Values estimated by a neural network for known or invented materials (not calculations)

Calculations on InP/ZnSe0.625Te0.375 on In0.8125Al0.1875As(001) with ML-HSE06 with spin–orbit coupling (remark: this method failed a lab check) yield an electron barrier from the first layer into the second of 0.48 eV.